* orthorhombic Mg3 Pd1 Si2 (Cmmm): ML-DFT (r2SCAN) bare plasma frequency ω_pl 5.33 eV
* cubic Co2 Nb4 O1 (Fd-3m): ML-DFT (r2SCAN) (remark: without LO-TO splitting) ω_max(Γ) 494 cm⁻¹
* tetragonal O4 Sn3 (P4_2/mbc): ML-DFT (r2SCAN) static ε_r 12.4
* VN(100)/ML PtTe2 contact: ML-r2SCAN+rVV10 unrelaxed interfacial cleavage energy 0.69 J/m²
* a-C:H (11 at.% H, ρ = 3.004 g/cm³): ML-r2SCAN+rVV10 (remark: a learned potential made the glass) formation energy per atom (E_form) 0.55 eV atom⁻¹
* amorphous Se80Mg20 oxide: ML-hybrid DFT (HSE06) (remark: a learned potential made the glass) estimated band gap including tail states 4.35 eV
* YIn3 on Si(110): ML-DFT (r2SCAN) interfacial energy σ 0.71 J/m²
* orthorhombic Fe7 Mn1 Si4 (Pmmm): ML-DFT (r2SCAN) G 94 GPa
* orthorhombic Ag1 K2 Sb1 (Cmcm), substitutional W on the Sb site: ML-r2SCAN+rVV10 with HSE06 band edges (remark: further charges may be stable) acceptor ionization energy (0/−1) 1.45 eV
* SrYF5 (C2/c), Mg on Y's site: ML-r2SCAN with HSE06 band edges (remark: further charges may be stable) acceptor ionization energy (0/−1) 2.79 eV
* Sm2O3 (C2/m), O vacancy, in the growth that favours it most: ML-r2SCAN with HSE06 band edges (remark: further charges may be stable) formation energy with the Fermi level at midgap -1.85 eV
* Ge/In0.5Al0.5As0.25P0.75 on InAs(001): ML-HSE06+SOC (remark: this method failed a lab check) ΔE_c (In0.5Al0.5As0.25P0.75 relative to Ge) 0.69 eV